Machine-learning estimates, not calculations

* 3C-SiC (F-43m), nearest-neighbour configuration of Ge at a site normally held by C and the B_C substitutional defect: ML-estimated HSE06 binding energy (positive if they attract) (between neutral defects) 0.59 eV
* corundum (Al2O3), complex of silicon on the oxygen site and substitutional zinc on the aluminum sublattice: estimated HSE06 reaction energy gain for Si_O(+6) + Zn_Al(-1) → Si_O–Zn_Al(+5) 3.53 eV
* monoclinic HfO2 (P21/c), nearest-neighbour pair of the C-on-Hf substitution and substitutional As on the O site: estimated HSE06 binding energy with the Fermi level at the conduction band's bottom 1.04 eV
* Hf0.5Zr0.5O2 in hafnia's polar orthorhombic form, with Hf and Zr in alternate (001) planes, Li replacing a Zr atom paired with an extra, interstitial Hf atom: ML-predicted HSE06 binding energy for all-neutral constituents 11.46 eV
* HfSiO4 (I41/amd), complex of Re substituting for Hf and Y substituting for Hf: surrogate HSE06 complex binding energy, Re_Hf(+1) + Y_Hf(-1) → Re_Hf–Y_Hf(0) 0.3 eV
* germanium, single Na interstitial and one In atom in place of a host Ge atom on neighbouring sites: ML-predicted HSE06 binding energy associated with In_Ge(-1) + Na_i(+1) → In_Ge–Na_i(0) 0.42 eV
* α-GaN, first-neighbour pair formed by an interstitial Na atom and one N atom in an interstitial position: estimated HSE06 energy lowering upon pairing, N_i(0) + Na_i(+1) → N_i–Na_i(+1) 0.44 eV
* bixbyite In2O3, Si on In's site next to interstitial N: ML-predicted HSE06 neutral-state association energy 1.76 eV
* In0.5Ga0.5As, with In and Ga in alternate (001) planes (the real alloy is mostly random), Ca on In's site next to Cl on As's site: estimated HSE06 binding energy (positive if they attract) (between neutral defects) 1.66 eV
* β-Si3N4, Be occupying one Si site paired with S on the N sublattice at nearest-neighbour distance: ML-HSE06 charge-conserving binding energy for Be_Si(-1) + S_N(+1) → Be_Si–S_N(0) 1.9 eV
* wurtzite ZnO, one Sr atom in place of a host Zn atom in the first coordination shell of the Hf-on-Zn substitution: surrogate HSE06 pair binding energy for a Fermi level at the conduction band's bottom 0.1 eV
* β-Ga2O3, Sc substituting for Ga and the Lu-on-Ga substitution on neighbouring sites: ML-predicted HSE06 binding energy of the complex formed via Lu_Ga(0) + Sc_Ga(0) → Lu_Ga–Sc_Ga(0) 0.05 eV
* wurtzite BeO, C interstitial paired with a K interstitial: estimated HSE06 association energy for C_i(0) + K_i(+1) → C_i–K_i(+1) 0.69 eV
* zinc-blende ZnTe, nearest-neighbor pair of an extra, interstitial N atom and Lu at a Zn site: surrogate HSE06 complex binding energy for total charge +1 0.38 eV
* zincblende cadmium telluride, interstitial N atom complexed with an interstitial vanadium atom: surrogate HSE pairing energy (positive if bound) for (N_i-vanadium_i)^+1 formed from N_i^0 + vanadium_i^+1 1.09 eV
* hexagonal La2O3, Fe atom occupying a La site next to Si substituting for La: ML-predicted HSE06 binding energy of the neutral pair 2.38 eV